Values estimated by a neural network for possibly hypothetical materials (not first-principles results)

ML-r2SCAN+U gives the (010) facet of orthoferrite FeO3Tb an E_surf of 1.53 J/m².

ML-r2SCAN+rVV10 gives tetragonal In4La2Rh (P-4m2, #115) a plasma frequency of 3.08 eV.

ML-r2SCAN+rVV10 predicts that rhombohedral Mo6NdS8 (R-3, #148) has a bulk modulus of 100 GPa.

ML-r2SCAN+rVV10 with HSE06 band edges predicts that P63mc InN(11-20) on P-4m2 AlInAs2(112) [zincblende (110)] has a valence band step from AlInAs2 to InN of -0.84 eV.

ML-r2SCAN+rVV10 gives the (11-2) facet of triclinic BiCl14Cs (P1, #1) an E_surf of 0.14 J/m².

ML-DFT (r2SCAN) gives monoclinic In2Sb3Ti (C2/m, #12) a bulk modulus of 56 GPa.

ML-hybrid DFT (HSE06) gives O-site N in trigonal O2SeY2 (P-3m1, #164) (remark: further charges may be stable) an acceptor ionization energy (0/-1) of 0.40 eV.

ML-r2SCAN+rVV10 gives triclinic C10H16N10OS2 (P-1, #2) a predicted energy gap of 3.06 eV.

an ML model of a dielectric-dependent hybrid with spin–orbit coupling gives the junction between PbZrO3 and Sr0.5Pb0.5Hf0.75Ge0.25O3 (substrate: PrScO3(001)) (remark: this method failed a lab check) a conduction band step from PbZrO3 to Sr0.5Pb0.5Hf0.75Ge0.25O3 of 0.77 eV.

ML-DFT (r2SCAN) gives the (311) facet of thiospinel Cr2MgS4 an ionisation energy of 5.34 eV.

ML-r2SCAN+rVV10 predicts that Sr2TiO4(001) [I4/mmm]/Cu2CdSnS4(001) [I-42m] (remark: this method failed a lab check) has a work of separation (WoS) of 0.81 J/m².

ML-hybrid DFT (HSE06) gives rhombohedral Cl6ScY (R-3, #148) a predicted energy gap of 5.26 eV.

ML-DFT (r2SCAN) predicts that a Sc3CoC4 contact on 4H-SiC(0001) has an interfacial energy of 1.49 J/m².

ML-r2SCAN with HSE06 band edges gives Be vacancy in BeB2O4 (Pnma) (in the growth that favours it most) (remark: further charges may be stable) a defect formation energy with EF halfway between the VBM and CBM of -0.40 eV.

ML-DFT (r2SCAN) predicts that orthorhombic InMg2 (Cmcm, #63) has a bulk modulus of 45.2 GPa.

ML-DFT (r2SCAN) gives a neutral vacant La site in tetragonal AuLa2Rh3Si4 (P-4m2, #115) (in the lanthanum-rich limit) a formation energy of 4.49 eV.

ML-r2SCAN on a learned potential's paths predicts that Pd vacancy migration in hexagonal MgPd6Sn6 (P6/mmm, #191) (path: the easiest) has an E_mig of 1.07 eV.

ML-DFT (r2SCAN) gives tetragonal AlLaMgZn2 (I-4m2, #119) a plasma frequency of 4.75 eV.

ML-PBEsol, from the Fermi surface predicts that cubic BiCHf3 (Pm-3m, #221) has a mean plasma frequency of 4.45 eV.

ML-r2SCAN+rVV10 predicts that C20H14F4I2N4O2 (P-1) has a me* of 5.8 mₑ.

ML-r2SCAN+rVV10 predicts that a-Si0.62La0.27Sr0.11O1.76 (remark: a learned potential made the glass) has a formation energy per atom (E_form) of -3.27 eV/atom.

ML-DFT (r2SCAN) gives a-Si0.79Mg0.12P0.09Ox (remark: a learned potential made the glass) a total dielectric constant (electronic + ionic) of 4.38.

ML-hybrid DFT (HSE06) gives a-Te0.47As0.34Ge0.12Si0.07 (remark: a learned potential made the glass) a predicted Eg (without band tails) of 1.45 eV.

ML-DFT (r2SCAN) gives a-Ta0.81Zn0.19Ox (remark: a learned potential made the glass) a total dielectric constant (electronic + ionic) of 18.6.